Estimates for ideal, clean interfaces

I4/mcm Pt3Ge(101) on Fm-3m Pt(110); ML-r2SCAN+rVV10; work of separation W_sep 3.66 J m⁻²
Fm-3m LaBi(100) on Fd-3m MgSc2S4(100); ML-r2SCAN+rVV10 (remark: this method failed a lab check: work of separation); work of separation W_sep 0.7 J m⁻²
Pm-3m TaIr3(100) on Pm-3m RbAu(110); ML-r2SCAN+rVV10 (remark: this method failed a lab check: work of separation); work of separation W_sep 1.84 J m⁻²
RuAl(110)/Mo₂N(001); ML-r2SCAN+rVV10 (remark: this method has passed no lab check, and failed one on pairs that react); work of separation W_sep 3.77 J m⁻²
Nb₂GaC(0001) [P6₃/mmc] with an AuSn₄(010) [Ccce] overlayer; ML-r2SCAN+rVV10; work of separation W_sep 3.29 J m⁻²
Fd-3m Bi2Ir2O7(110) on Pm-3m TbHg(110); ML-r2SCAN+rVV10; work of separation W_sep 4.12 J m⁻²
K(110)/B-terminated ZrB₂(0001); ML-r2SCAN+rVV10 (remark: this method has passed no lab check, and failed one on pairs that react); work of separation W_sep 2.07 J m⁻²
RbDyS₂(101̄4) [R3̄m] with a ScSi(010) [Cmcm] overlayer; ML-r2SCAN+rVV10 (remark: this method failed a lab check: work of separation); work of separation W_sep 1.2 J m⁻²
Pd₃S(001) [Cmcm] with a WB(001) [I4₁/amd] overlayer; ML-r2SCAN+rVV10; work of separation W_sep 2.75 J m⁻²
ErMg(100) [Pm3̄m] with an YB₆(110) [Pm3̄m] overlayer; ML-r2SCAN+rVV10; work of separation W_sep 3.54 J m⁻²
Pm-3m ThRh3(100) on Fm-3m YSe(100); ML-r2SCAN+rVV10; work of separation W_sep 3.09 J m⁻²
Pm-3m NdHg(111) on P4/mmm FePt(001); ML-r2SCAN+rVV10; work of separation W_sep 3.33 J m⁻²
P63/mmc Zr2InN(0001) on Pm-3n V3Ge(111); ML-r2SCAN+rVV10; work of separation W_sep 4.09 J m⁻²
I4/m Nb5Se4(110) on Im-3m Li(100); ML-r2SCAN+rVV10; work of separation W_sep 1.29 J m⁻²
MnTe(101̄0) [P6₃/mmc] with a Cu(100) [Fm3̄m] overlayer; ML-r2SCAN+rVV10 (remark: this method failed a lab check: work of separation); work of separation W_sep 1.21 J m⁻²
LaNi₂(100) [Fd3̄m] with an Au(111) [Fm3̄m] overlayer; ML-r2SCAN+rVV10; work of separation W_sep 2.89 J m⁻²
MoO₂(101) [P4₂/mnm] with a NbRh₃(111) [Pm3̄m] overlayer; ML-r2SCAN+rVV10; work of separation W_sep 3.38 J m⁻²
NaN₃(112̄0) [R3̄m] with a Tc(0001) [P6₃/mmc] overlayer; ML-r2SCAN+rVV10 (remark: this method failed a lab check: work of separation); work of separation W_sep 0.66 J m⁻²
ZnSe(111)A [F4̄3m] with an AlAs(111)B [F4̄3m] overlayer; ML-r2SCAN+rVV10; work of separation W_sep 2.12 J m⁻²
P4/mmm Sr2Nb5O9(001) on Pnma CaH2(001); ML-r2SCAN+rVV10 (remark: this method failed a lab check: work of separation); work of separation W_sep 1.24 J m⁻²
R-3m Bi2Te2Se(0001) on P-3m1 Er2O2Se(01-11); ML-r2SCAN+rVV10; work of separation W_sep 0.29 J m⁻²
TlAgTe(001) [Pnma] with a MoSe₂(0001) [P6₃/mmc] overlayer; ML-r2SCAN+rVV10; work of separation W_sep 0.27 J m⁻²
Ag₂ZnSiS₄(010) [Pc] with a CeO₂(111) [Fm3̄m] overlayer; ML-r2SCAN+rVV10; work of separation W_sep 0.77 J m⁻²
Pd₃Sn(111) [Pm3̄m] with a Co₂MnGa(110) [Fm3̄m] overlayer; ML-r2SCAN+rVV10; work of separation W_sep 3.42 J m⁻²